Estimates, from a fitted model

# ML-estimated volume per atom [Å³ per atom]; ML-estimated Debye temperature θ_D [K]; ML-estimated shear modulus [GPa]; ML-estimated melting temperature [K]
RbZnH2S2ClO6 is 14.92 288 14.8 690
AlH6Ga6S2N2Cl2 is 16.71 263 14.7 730
Ag7S8 is 20.4 173 11.9 824
KNaEuSi4O10 is 14.44 421 30.8 1392
CoNbGe (cobalt niobium germanide) is 14.12 468 106 1846
GaH6O2SeCl3 is 15.64 209 6.6 412
LaIn2Ge2 (lanthanum indium germanide) is 25.1 222 27.1 1061
BaMn0.8Sn0.2SbF is 25.1 225 24.8 1315
ZnH4C6N2Cl2 is 13.10 242 7.1 573
intermetallic Ir2TiPd is 14.33 389 151 2186
Rb2Ca(SeO3)2 is 17.46 283 20.5 1084
MnF2C2OCl4 is 19.87 199 6.8 439
Zn4Ta2O9 (zinc tantalum oxide) is 11.49 390 55 1694
Na3LaC3I3O4 is 23.6 179 9.9 862
NaScSrP2HAs9 is 22.4 252 23.0 908
Er2Se4SO14 is 14.38 280 21.6 949